Neural-network predictions for possibly hypothetical materials (not calculations)

Q: What does ML-r2SCAN with HSE06 band edges give for ScSi on a ZnO(10-10) substrate (remark: this method failed a lab check)?
A: The electron injection barrier is -0.28 eV.